Estimated by a model fitted to DFT

Q: What does ML-r2SCAN+rVV10 give for Mg(10-11) (P63/mmc) deposited on Cu2MgSiS4(010) (Pmn21) (remark: this method failed a lab check: work of separation)?
A: The separation work is 0.7 J m-2.

Task: estimate the ML-r2SCAN+rVV10 result for MnPt(110) (P4/mmm) deposited on Sr2Sn(001) (Pnma) (remark: this method failed a lab check: work of separation).
Answer: separation work 1.9 J m-2

Q: What does ML-r2SCAN+rVV10 give for Ba2MgWO6(110) (Fm-3m) deposited on Si(100) (Fd-3m)?
A: The separation work is 1.6 J m-2.

Q: What does ML-r2SCAN+rVV10 give for Cmcm NiB(010) on P-3m1 Sc2C(01-11)?
A: The separation work is 2.8 J m-2.

Q: What does ML-r2SCAN+rVV10 give for Fm-3m Ag(100) on I41/amd Sn(101)?
A: The separation work is 1.6 J m-2.

Q: What does ML-r2SCAN+rVV10 give for YMg(100) (Pm-3m) deposited on La2Sn2O7(100) (Fd-3m) (remark: this method failed a lab check: work of separation)?
A: The separation work is 3.6 J m-2.

Task: estimate the ML-r2SCAN+rVV10 result for I4/mmm Ca4P2O(001) on Pm-3m TlBr(100).
Answer: separation work 0.5 J m-2

Q: What does ML-r2SCAN+rVV10 give for LaZn(100) (Pm-3m) deposited on Ga2O3(100) (C2/m) (remark: this method failed a lab check: work of separation)?
A: The separation work is 1.7 J m-2.

Q: What does ML-r2SCAN+rVV10 give for Ga(010)/lithiophosphate-type Li3PO4(010) (remark: this method failed a lab check: a work of adhesion's change between two substrates)?
A: The ideal work of separation (W_sep) is 0.4 J m-2.

Q: What does ML-r2SCAN+rVV10 give for MoO2(100) (P42/mnm) deposited on Au(111) (Fm-3m)?
A: The separation work is 0.6 J m-2.

Q: What does ML-r2SCAN+rVV10 give for Pd(111) (Fm-3m) deposited on Mo5Si3(110) (I4/mcm)?
A: The separation work is 4.7 J m-2.

Q: What does ML-r2SCAN+rVV10 give for LaNi2(111) (Fd-3m) deposited on InSb(110) (F-43m) (remark: this method failed a lab check: work of separation)?
A: The separation work is 1.8 J m-2.

Task: estimate the ML-r2SCAN+rVV10 result for KErTe2(0001) (R-3m) deposited on GaP(111)B (F-43m).
Answer: separation work 0.6 J m-2

Q: What does ML-r2SCAN+rVV10 give for Ba2CaWO6(112) (I4/m) deposited on LaYO3(001) (Pnma)?
A: The separation work is 2.3 J m-2.

Q: What does ML-r2SCAN+rVV10 give for LaRh(111) (Cmcm) deposited on Mg(0001) (P63/mmc)?
A: The separation work is 1.6 J m-2.

Task: estimate the ML-r2SCAN+rVV10 result for Co2AlSi2(0001) (P-3m1) deposited on Y2Si2O7(010) (C2/m) (remark: this method failed a lab check: work of separation).
Answer: separation work 0.9 J m-2

Q: What does ML-r2SCAN+rVV10 give for Nb3S4(10-10) (P63/m) deposited on ZnF2(110) (P42/mnm) (remark: this method failed a lab check: work of separation)?
A: The separation work is 1.2 J m-2.

Task: estimate the ML-r2SCAN+rVV10 result for Ag2F(10-10) (P-3m1) deposited on BeTe(100) (F-43m) (remark: this method failed a lab check: work of separation).
Answer: separation work 2.4 J m-2

Task: estimate the ML-r2SCAN+rVV10 result for R-3m KLaS2(10-14) on Pm-3m Na3OCl(100).
Answer: separation work 1.4 J m-2

Task: estimate the ML-r2SCAN+rVV10 result for LaTe(100) (Fm-3m) deposited on Mo2GaC(10-12) (P63/mmc).
Answer: separation work 2 J m-2

Q: What does ML-r2SCAN+rVV10 give for P-3m1 MgCl2(0001) on Fdd2 PtF4(010)?
A: The separation work is 0.2 J m-2.

Task: estimate the ML-r2SCAN+rVV10 result for Be(0001) (P63/mmc) deposited on MgAl2C2(0001) (P-3m1) (remark: this method failed a lab check: work of separation).
Answer: separation work 1.6 J m-2

Task: estimate the ML-r2SCAN+rVV10 result for LaAlO3(10-14) (R-3c) deposited on Si3Ge(112) (P-4m2) [diamond structure (110)].
Answer: separation work 2.1 J m-2

Q: What does ML-r2SCAN+rVV10 give for Rh(111)/anti-anatase-type Mo2N(100) (remark: this method has passed no lab check, and failed one on pairs that react)?
A: The ideal work of separation (W_sep) is 4.2 J m-2.